Surrogate-model predictions.

ML-r2SCAN run on LaGd4Y3O12 [P-1] finished: estimated bandgap = 4.43 eV
ML-r2SCAN run on orthorhombic ErIrSn [No. 62], (101) surface plane finished: work function Φ = 3.49 eV
ML-HSE06 run on monoclinic PtSb2S4 [No. 14], Sb interstitial (Sb_i) (remark: further charges may be stable) finished: (1+/0) defect level above the top of the valence band = 1.05 eV
ML-r2SCAN run on cubic V3Co20B6 [No. 225], (100) surface plane finished: surface energy γ = 2.97 J/m²
ML-r2SCAN with HSE06's shift run on amorphous Bi59Si41 oxide (remark: a learned potential made the glass; this method failed a lab check) finished: estimated Tauc gap energy ET = 3.88 eV
ML-r2SCAN+rVV10 run on amorphous Zn77Ga14Sn9 oxide (remark: a learned potential made the glass) finished: ΔEf = -1.65 eV per atom
ML-r2SCAN+rVV10 run on monoclinic Bi2NbO5 [No. 10] finished: heat of formation = -1.98 eV per atom
ML-r2SCAN+U run on orthorhombic NiIr2O5 [No. 62] finished: heat of formation = -0.91 eV per atom
ML-HSE06 run on trigonal Ca5Ta4O15 [No. 164] finished: estimated bandgap = 4.62 eV
ML-r2SCAN+rVV10 run on amorphous Hf78Ga22 oxynitride with 39% N (remark: a learned potential made the glass) finished: mass per unit volume = 9.13 g/cm3
ML-HSE06+D3 run on monoclinic NdMnHfO6 [No. 5] (remark: 4f levels left out) finished: estimated bandgap = 0.95 eV
ML-r2SCAN run on cubic Ca2ZrO4 [No. 227], at 300 K finished: lattice thermal conductivity κ_pure of isotopically pure material = 14.9 W/mK
ML-HSE06 run on tetragonal K2MgH4 [No. 139], Ba at the K position (Ba_K) (remark: further charges may be stable) finished: (1+/0) defect level above the top of the valence band = 4.30 eV
ML-BEEF-vdW, on RPBE's structures run on BiInO2 [P21/m], (012) surface finished: H adsorption energy (BEEF-vdW) = -0.17 eV
ML-r2SCAN+rVV10 run on bct In(101) grown on trigonal Pr2O2S(0001) (remark: this method failed a lab check) finished: work of separation W_sep = 0.57 J/m²
ML-r2SCAN with HSE06's shift run on a-Te-As-Ge-Se (31 at.% As, 21 at.% Ge and 14 at.% Se, balance Te) (remark: a learned potential made the glass; this method failed a lab check) finished: estimated Tauc gap energy ET = 0.77 eV
ML-r2SCAN+rVV10 with HSE06 band edges run on wolframite-type InNbO4(110) covered by cubic LaS(100) (remark: this method failed a lab check) finished: Schottky barrier to the conduction band = 0.64 eV
ML-r2SCAN+rVV10 with HSE06 band edges run on P63/mmc MoSe2(0001) on Fm-3m KBr(100) finished: valence-band offset (film minus the substrate) = 1.38 eV
ML-r2SCAN run on tetragonal Co [No. 139], isolated B solute atom finished: dissolution energy from the elemental solute = 0.22 eV
ML-r2SCAN run on cubic Al [No. 225], isolated Rh solute atom finished: dissolution energy from the elemental solute = -2.19 eV
ML-r2SCAN with HSE06 band edges run on film of ScIr on 6H-SiC(0001) (remark: this method failed a lab check) finished: Schottky barrier to the conduction band = 1.13 eV
ML-r2SCAN+rVV10 run on tetragonal Bi5Se8 [No. 111], (001) surface plane finished: work function Φ = 5.52 eV
ML-r2SCAN+U run on rhombohedral NiCr2V3(AsSe4)6 [No. 146] finished: compression modulus = 26.6 GPa
ML-HSE06 run on BaS3 [P-421m], N on S's site (remark: further charges may be stable) finished: (0/1-) defect level above the top of the valence band = 1.73 eV
ML-r2SCAN+rVV10 run on CuZn(110) on an Al-terminated Ti2AlN(0001) substrate (remark: this method failed a lab check) finished: work of separation W_sep = 2.78 J/m²
ML-r2SCAN run on tetragonal Sn [No. 141], isolated La solute atom finished: dissolution energy from the elemental solute = -1.61 eV
ML-HSE06 run on monoclinic Pb3W2O9 [No. 15] finished: heat of formation = -1.73 eV per atom
ML-PBEsol run on tetragonal ScPt [No. 129], (110) surface plane finished: work function Φ = 3.80 eV
ML-r2SCAN+rVV10 with HSE06 band edges run on tetragonal Sr2ZnN2(001) covered by tetragonal Mo2N(001) (remark: this method failed a lab check) finished: Schottky barrier to the conduction band = 0.42 eV
ML-r2SCAN+rVV10 run on monoclinic Ca(XeF2)4(NF6)2 [No. 4] finished: effective mass of electrons = 3.8 m₀
ML-r2SCAN+rVV10 run on cubic BaNbO3(100) grown on tetragonal Ga2AsP(001) [zincblende (100)] (remark: this method failed a lab check) finished: work of separation W_sep = 1.52 J/m²
ML-r2SCAN run on tetragonal Y3Pt12Sb [No. 123], (312) surface plane finished: work function Φ = 4.43 eV